Learned estimates of DFT results for materials that may not exist (not calculations).

compound; space group; system; theory; remark; result
amorphous SiO2/HfO2 interface with 3.6×10¹⁴ cations per cm² (50% Ra, 50% Sm) added as an oxide layer; -; -; ML-r2SCAN meta-GGA; "a learned potential made the glass; this method failed a lab check; the HfO2 is largely crystalline"; threshold shift -0.831 V
Co0.81Ta0.09Mo0.06C0.04 metallic glass; -; -; ML-r2SCAN meta-GGA; a learned potential made the glass; formation energy 0.14 eV/atom
In27BiP26; F-43m; -; ML-r2SCAN meta-GGA; without LO-TO splitting; top optical phonon 341 cm-1
Zr2Fe3Ir (10-10) surface; P6_3/mmc; -; ML-r2SCAN meta-GGA; -; work function 3.72 eV
CdZn3S4; P21; -; ML-HSE06 hybrid DFT; -; estimated band gap 3.02 eV
junction between In0.0625Ga0.9375As and AlAs0.25P0.75 on GaAs(110); -; -; ML-HSE06+SOC; this method failed a lab check; hole barrier from the first layer into the second 0.86 eV
a-As0.2Sb0.56Te0.24; -; -; ML-r2SCAN+rVV10; a learned potential made the glass; Young's modulus 28.3 GPa
a-Al0.13Se0.6S0.27; -; -; ML-r2SCAN+rVV10; a learned potential made the glass; Young's modulus 14.3 GPa
calcium tungstate (CaWO4); I4_1/a; -; ML-GW (G₀W₀@r2SCAN); -; estimated band gap 6.64 eV
a-Zr0.71La0.29O1.855; -; -; ML-r2SCAN meta-GGA; a learned potential made the glass; static dielectric constant 24.4
Ca4GeN4; P21/c; interstitial N; ML-HSE06 hybrid DFT; further charges may be stable; transition level above valence band (+1/0) 1.30 eV
Mg2ZnTe3; Cc; -; ML-vdW-DF-cx; -; estimated band gap 1.98 eV
spinel cobalt rhodite; -; V_Co migration, ion charge: 3, path: the easiest; ML-r2SCAN+U on a learned potential's paths; -; migration barrier 0.94 eV
FrAlGaAgO4; P-6m2; silver–francium anti-site defect pair, charge: 0; ML-r2SCAN meta-GGA; -; energy to exchange two nearby atoms 2.48 eV
junction between AlAs0.9375Sb0.0625 and ZnSe on GaAs(001); -; -; ML-HSE06+SOC; this method failed a lab check; hole barrier from the first layer into the second 0.64 eV
NbRuIrPt; Pmmm; -; ML-r2SCAN meta-GGA; -; shear modulus 191 GPa